Source of all values: a machine-learned model estimating the named method's output, not calculations or measurements. Some random noise has been added.

We report the estimated r2SCAN bulk-to-interface transfer energy (dopant energy at the best interface site minus that in the semiconductor) for As at a site normally held by Si at the buried interface of Pb-covered Si(111) (remark: an idealized interface) as -0.9 eV.
If estimated HSE06 is used for the F_Ge substitutional defect and Pd occupying one Ge site side by side in Ge, the resulting pair binding energy (neutral charge states, negative if unbound) is 2.11 eV.
Property: segregation energy; system: one O atom in an interstitial position at the interface between Zr5Te4 and Si(110) (remark: an idealized interface); estimated r2SCAN value: -1.4 eV.
The neutral binding energy (referenced to the two isolated neutral defects, positive if pairing is favoured) obtained with estimated HSE06 for the 1NN complex of a single As atom replacing O with an extra Ti atom between lattice sites in hafnon, HfSiO4 is 5.74 eV.
For W(110) deposited over O at a coverage of 2/3 ML on MnP-type PtSi(111) (remark: this method has passed no lab check, and failed one on pairs that react), the work of separation (relaxed, with the impurity staying on whichever surface gives the lower energy) at the estimated r2SCAN+rVV10 level of theory is 1.7 J/m².
Checked the estimated HSE06 neutral-pair binding energy for the La-on-Y substitution next to a single N interstitial in Y2O3 and got about 0.48 eV.
Next is one Ti atom in an interstitial position in the interfacial region of NbGe2/Ge(110) (remark: an idealized interface), where estimated r2SCAN puts the minimum segregation energy (interface minus semiconductor interior, at the most favourable site) at about -2.78 eV.
In the estimated r2SCAN description of Cu(111) bonded to lithium niobate-type LiTaO3(10-10) with H at 7.1 atoms per nm² in between (remark: not checked against measurements), the work of separation (relaxed separated slabs minus the joined interface, per unit area, with the impurity on its preferred side) is 0.4 J/m².
For a complex of substitutional C on the N site and Sb on the N sublattice at nearest-neighbour separation in β-Si3N4 (remark: all defects neutral), the pair binding energy expected from estimated HSE06 is about 1.56 eV.
With estimated r2SCAN+rVV10, the interfacial work of separation for the Na(110)/BaO(001) (rock salt structure) boundary decorated with C at a dose of 7.4e14 cm^-2 (remark: this method failed a lab check: a work of adhesion's change between two substrates) is 0.2 J/m2.
The estimated r2SCAN number for the relaxed separation work (lower of the values for leaving the impurity on the film or on the substrate) of Au(111) on rutile-type SnO2(101) with 3.7 atoms/nm² of C trapped beneath the film (remark: not checked against measurements) is 0.0 J/m2.
For Re(0001) on wurtzite-type AlN(11-20) with 1.2e15 Cl atoms per square centimetre between them (remark: not checked against measurements), the work of adhesion (energy per area to part the interface into relaxed surfaces, leaving the impurity where the energy is lower) at the estimated r2SCAN level of theory is 0.6 J/m2.
If you need the interfacial segregation energy for the Zr3In/Si(001) heterointerface hosting a single Se atom replacing Si (remark: an idealized interface), estimated r2SCAN gives -3.19 eV.
